ML-r2SCAN predicts that intermetallic HfMo₂ (I4/mmm, no. 139) has a bulk modulus of 192 GPa.
ML-r2SCAN gives copper germanide (Cu₁₀Ge₃) (P6₃, no. 173) a bulk modulus of 144 GPa.
ML-r2SCAN gives titanium scandium antimonide (TiScSb) (I4/mmm, no. 139) a bulk modulus of 89 GPa.
ML-r2SCAN gives zirconium gallium carbide (ZrGa₄C₄) (P3̄m1, no. 164) a bulk modulus of 175 GPa.
ML-r2SCAN predicts that BaZnAgAl5 (Imm2) has a bulk modulus of 66 GPa.
ML-r2SCAN gives Mn12AlFeCu10O40 (P4122) a bulk modulus of 214 GPa.
ML-r2SCAN predicts that scandium iron silver sulfide (Sc₂Fe₂AgS₆) (P2₁/c, no. 14) has a bulk modulus of 56 GPa.
ML-r2SCAN predicts that Sc₂VSiAg₂B₃ (C2/m, no. 12) has a bulk modulus of 139 GPa.
ML-r2SCAN predicts that intermetallic CaCu₃Zn₂ (P6/mmm, no. 191) has a bulk modulus of 92 GPa.
ML-r2SCAN gives Gd(CN2)Br (P21/m) a bulk modulus of 66 GPa.
ML-r2SCAN+rVV10 predicts that Ba₇Na₈GeSb₈ (C2/c, no. 15) has a bulk modulus of 28.8 GPa.
ML-r2SCAN+rVV10 predicts that Hf₃Mg₃Al₆NiS₁₈ (Pmn2₁, no. 31) has a bulk modulus of 58 GPa.
ML-r2SCAN+rVV10 gives ordered Sr₀.₂₅Ca₀.₇₅Ga (P3m1, no. 156) a bulk modulus of 34.0 GPa.
ML-r2SCAN gives zirconium tin oxide (Zr₇SnO₁₆) (Pc, no. 7) a bulk modulus of 188 GPa.
ML-r2SCAN+rVV10 gives H2Ge2O3 (P-4m2) a bulk modulus of 24.1 GPa.
ML-r2SCAN+U predicts that titanium tin niobium oxide (Ti₃SnNb₂O₁₃) (P2/m, no. 10) has a bulk modulus of 193 GPa.